Machine-learning estimates, not calculations

surrogate r2SCAN run on indium gallium zinc oxide (space group #10), Si diffusing interstitially, ordered crystalline, q = +2 finished: migration barrier = 1.25 eV